Q: What does ML-r²SCAN give for Ca4Nb2PbO11 [I-4m2] (remark: without LO-TO splitting)?
A: The highest-frequency Γ mode without LO–TO splitting is 794 cm^-1.

Task: estimate the ML-r²SCAN result for NaYO2 [P2_1/c] (remark: without LO-TO splitting).
Answer: highest-frequency Γ mode without LO–TO splitting 558 cm^-1

Task: estimate the ML-r²SCAN result for AuPO4 [C2/c] (remark: without LO-TO splitting).
Answer: highest-frequency Γ mode without LO–TO splitting 1080 cm^-1

Task: estimate the ML-r²SCAN result for SrGeTeO5 [Pc] (remark: without LO-TO splitting).
Answer: highest-frequency Γ mode without LO–TO splitting 846 cm^-1

Q: What does ML-r²SCAN give for BaLa2Nb2N6 [I4/mmm] (remark: without LO-TO splitting)?
A: The highest-frequency Γ mode without LO–TO splitting is 802 cm^-1.

Task: estimate the ML-r²SCAN result for Ca2W15O32 [R-3] (remark: without LO-TO splitting).
Answer: highest-frequency Γ mode without LO–TO splitting 864 cm^-1

Q: What does ML-r²SCAN give for Mg2GdRuO6 [R-3m] (remark: without LO-TO splitting)?
A: The highest-frequency Γ mode without LO–TO splitting is 748 cm^-1.

Task: estimate the ML-r2SCAN+U+rVV10 result for VMo2Se2S4 [P3m1] (remark: without LO-TO splitting).
Answer: highest-frequency Γ mode without LO–TO splitting 452 cm^-1